Estimates for ideal, clean interfaces

Task: estimate the ML-r2SCAN+rVV10 result for Ag2BaSnS4(100) deposited on BeTe(111)B.
Answer: interface separation energy 0.78 J m-2

Task: estimate the ML-r2SCAN+rVV10 result for Ba(110) bonded to Al2O3(0001) (corundum type) (remark: this method failed a lab check: a work of adhesion's change between two substrates).
Answer: work of interfacial separation per unit area 1.59 J m-2

Task: estimate the ML-r2SCAN+rVV10 result for MoB(001) deposited on AgCu2PS4(010) (remark: this method failed a lab check: work of separation).
Answer: interface separation energy 1.5 J m-2

Task: estimate the ML-r2SCAN+rVV10 result for TiRu(100) deposited on BaNb4O6(001).
Answer: interface separation energy 3.81 J m-2

Task: estimate the ML-r2SCAN+rVV10 result for Be(0001) deposited on Ni3Sn4(001).
Answer: interface separation energy 2.18 J m-2

Q: What does ML-r2SCAN+rVV10 give for TiS2(0001) deposited on Rb2S(111)?
A: The interface separation energy is 0.35 J m-2.

Task: estimate the ML-r2SCAN+rVV10 result for IrGe(101) deposited on ZrH2(101).
Answer: interface separation energy 2.6 J m-2

Task: estimate the ML-r2SCAN+rVV10 result for TiAl3(001) deposited on V(110).
Answer: interface separation energy 4.04 J m-2

Q: What does ML-r2SCAN+rVV10 give for GaAs(100) deposited on Ba2MgWO6(100)?
A: The interface separation energy is 1.49 J m-2.

Q: What does ML-r2SCAN+rVV10 give for LaMg3(100) deposited on ScTaO4(110) (remark: this method failed a lab check: work of separation)?
A: The interface separation energy is 1.44 J m-2.

Task: estimate the ML-r2SCAN+rVV10 result for NiB(111) deposited on TaNi3(001).
Answer: interface separation energy 4.12 J m-2

Q: What does ML-r2SCAN+rVV10 give for ZrRh3(110) deposited on HfRu(111)?
A: The interface separation energy is 5.09 J m-2.